Properties predicted by machine learning:

[an ML model of a dielectric-dependent hybrid + SOC] Ba0.5Ca0.5Zr0.75Sn0.25O3/Ba0.5Pb0.5SnO3 heterostructure on a (001) LaIn0.5Lu0.5O3 substrate (remark: this method failed a lab check): conduction band discontinuity ΔEc (positive if higher in the second layer) = -2.56 eV
[an ML model of a dielectric-dependent hybrid + SOC] PbSnO3/BiAlO3 heterostructure on a (001) KSbO3 substrate (remark: this method failed a lab check): conduction band discontinuity ΔEc (positive if higher in the second layer) = -0.30 eV
[an ML model of a dielectric-dependent hybrid + SOC] KTaO3/PbHfO3 heterostructure on a (001) BaHf0.5Sn0.5O3 substrate (remark: this method failed a lab check): conduction band discontinuity ΔEc (positive if higher in the second layer) = 0.60 eV
[an ML model of a dielectric-dependent hybrid + SOC] NaTaO3/K0.5Ag0.5Ta0.25Nb0.75O3 heterostructure on a (001) SrTiO3 substrate (remark: this method failed a lab check): conduction band discontinuity ΔEc (positive if higher in the second layer) = -0.98 eV
[an ML model of a dielectric-dependent hybrid + SOC] AgTaO3/KTaO3 heterostructure on a (001) PbHfO3 substrate (remark: this method failed a lab check): conduction band discontinuity ΔEc (positive if higher in the second layer) = -0.12 eV
[an ML model of a dielectric-dependent hybrid + SOC] KTaO3/AgNbO3 heterostructure on a (001) Sr0.5Ca0.5HfO3 substrate (remark: this method failed a lab check): conduction band discontinuity ΔEc (positive if higher in the second layer) = -0.65 eV
[an ML model of a dielectric-dependent hybrid + SOC] SrHf0.25Sn0.75O3/PbHfO3 on Ba0.5Pb0.5Hf0.75Ti0.25O3(001) (remark: this method failed a lab check): conduction band discontinuity ΔEc (positive if higher in the second layer) = -0.37 eV
[an ML model of a dielectric-dependent hybrid + SOC] LaGa0.25Sc0.75O3/SrTiO3 heterostructure on a (001) Sr0.5Pb0.5TiO3 substrate (remark: this method failed a lab check): conduction band discontinuity ΔEc (positive if higher in the second layer) = -2.81 eV
[an ML model of a dielectric-dependent hybrid + SOC] β-Al0.5Ga1.5O3/β-In0.5Ga1.5O3 on β-Ga2O3(010) (remark: this method failed a lab check): conduction band discontinuity ΔEc (positive if higher in the second layer) = -0.97 eV
[an ML model of a dielectric-dependent hybrid + SOC] SrGeO3/SrTi0.25Ge0.75O3 heterostructure on a (001) AgTaO3 substrate (remark: this method failed a lab check): conduction band discontinuity ΔEc (positive if higher in the second layer) = 2.01 eV
[an ML model of a dielectric-dependent hybrid + SOC] β-Al0.25In0.25Ga1.5O3/β-Al0.75Ga1.25O3 heterostructure on a (−201) β-Al0.25Ga1.75O3 substrate (remark: this method failed a lab check): conduction band discontinuity ΔEc (positive if higher in the second layer) = 0.50 eV
[an ML model of a dielectric-dependent hybrid + SOC] NaNbO3/K0.5Na0.5NbO3 heterostructure on a (001) PbSn0.75Ti0.25O3 substrate (remark: this method failed a lab check): conduction band discontinuity ΔEc (positive if higher in the second layer) = -0.22 eV
[an ML model of a dielectric-dependent hybrid + SOC] β-Al1.25Ga0.75O3/β-Al1.25In0.5Ga0.25O3 heterostructure on a (001) β-Ga2O3 substrate (remark: this method failed a lab check): conduction band discontinuity ΔEc (positive if higher in the second layer) = -0.63 eV
[an ML model of a dielectric-dependent hybrid + SOC] β-In0.5Ga1.5O3/β-Ga2O3 heterostructure on a (010) β-Al1.5Ga0.5O3 substrate (remark: this method failed a lab check): conduction band discontinuity ΔEc (positive if higher in the second layer) = 0.62 eV
[an ML model of a dielectric-dependent hybrid + SOC] β-In0.5Ga1.5O3/β-Al1.25In0.25Ga0.5O3 heterostructure on a (010) β-Al1.5Ga0.5O3 substrate (remark: this method failed a lab check): conduction band discontinuity ΔEc (positive if higher in the second layer) = 1.37 eV
[an ML model of a dielectric-dependent hybrid + SOC] LaSc0.5In0.5O3/SrZrO3 heterostructure on a (001) Ba0.5Pb0.5SnO3 substrate (remark: this method failed a lab check): conduction band discontinuity ΔEc (positive if higher in the second layer) = -0.92 eV
[an ML model of a dielectric-dependent hybrid + SOC] β-Al0.75Ga1.25O3/β-Al1.25In0.25Ga0.5O3 heterostructure on a (−201) β-Al0.5Ga1.5O3 substrate (remark: this method failed a lab check): conduction band discontinuity ΔEc (positive if higher in the second layer) = 0.17 eV
[an ML model of a dielectric-dependent hybrid + SOC] YLuO3/KTaO3 heterostructure on a (001) LaScO3 substrate (remark: this method failed a lab check): conduction band discontinuity ΔEc (positive if higher in the second layer) = -2.93 eV
[an ML model of a dielectric-dependent hybrid + SOC] Ba0.5Pb0.5Hf0.25Ge0.75O3/K0.5Na0.5SbO3 heterostructure on a (001) La0.5Bi0.5ScO3 substrate (remark: this method failed a lab check): conduction band discontinuity ΔEc (positive if higher in the second layer) = -2.15 eV
[an ML model of a dielectric-dependent hybrid + SOC] LaAl0.5Y0.5O3/La0.5Bi0.5Al0.25In0.75O3 heterostructure on a (001) La0.5Bi0.5ScO3 substrate (remark: this method failed a lab check): conduction band discontinuity ΔEc (positive if higher in the second layer) = -1.94 eV
[an ML model of a dielectric-dependent hybrid + SOC] LaAlO3/BiGaO3 on SrHf0.25Ti0.75O3(001) (remark: this method failed a lab check): conduction band discontinuity ΔEc (positive if higher in the second layer) = -1.26 eV
[an ML model of a dielectric-dependent hybrid + SOC] Ba0.5Sr0.5TiO3/PbTiO3 heterostructure on a (001) SrTiO3 substrate (remark: this method failed a lab check): conduction band discontinuity ΔEc (positive if higher in the second layer) = -0.01 eV
[an ML model of a dielectric-dependent hybrid + SOC] SrGeO3/LaAl0.75Y0.25O3 heterostructure on a (001) SrHfO3 substrate (remark: this method failed a lab check): conduction band discontinuity ΔEc (positive if higher in the second layer) = 3.86 eV
[an ML model of a dielectric-dependent hybrid + SOC] KTaO3/Y0.5Bi0.5ScO3 heterostructure on a (001) SmScO3 substrate (remark: this method failed a lab check): conduction band discontinuity ΔEc (positive if higher in the second layer) = 1.34 eV
[an ML model of a dielectric-dependent hybrid + SOC] β-Al0.75In0.5Ga0.75O3/β-Al0.5Ga1.5O3 heterostructure on a (010) β-In0.5Ga1.5O3 substrate (remark: this method failed a lab check): conduction band discontinuity ΔEc (positive if higher in the second layer) = 0.29 eV
[an ML model of a dielectric-dependent hybrid + SOC] LaGaO3/CaSnO3 heterostructure on a (001) SrTiO3 substrate (remark: this method failed a lab check): conduction band discontinuity ΔEc (positive if higher in the second layer) = -1.30 eV
[an ML model of a dielectric-dependent hybrid + SOC] β-AlIn0.5Ga0.5O3/β-Al1.5In0.5O3 heterostructure on a (010) β-Al0.5In0.5GaO3 substrate (remark: this method failed a lab check): conduction band discontinuity ΔEc (positive if higher in the second layer) = 0.73 eV
[an ML model of a dielectric-dependent hybrid + SOC] BaZrO3/La0.5Bi0.5InO3 heterostructure on a (001) LaScO3 substrate (remark: this method failed a lab check): conduction band discontinuity ΔEc (positive if higher in the second layer) = -0.15 eV
[an ML model of a dielectric-dependent hybrid + SOC] K0.5Ag0.5NbO3/AgNbO3 heterostructure on a (001) NdGaO3 substrate (remark: this method failed a lab check): conduction band discontinuity ΔEc (positive if higher in the second layer) = -0.02 eV
[an ML model of a dielectric-dependent hybrid + SOC] Sr0.5Pb0.5Zr0.75Ti0.25O3/CaHfO3 heterostructure on a (001) KTaO3 substrate (remark: this method failed a lab check): conduction band discontinuity ΔEc (positive if higher in the second layer) = 1.89 eV
[an ML model of a dielectric-dependent hybrid + SOC] Ca0.5Pb0.5ZrO3/AgNbO3 heterostructure on a (001) KTaO3 substrate (remark: this method failed a lab check): conduction band discontinuity ΔEc (positive if higher in the second layer) = -2.45 eV
[an ML model of a dielectric-dependent hybrid + SOC] Ba0.5Sr0.5HfO3/La0.5Y0.5ScO3 heterostructure on a (001) SrSnO3 substrate (remark: this method failed a lab check): conduction band discontinuity ΔEc (positive if higher in the second layer) = 0.75 eV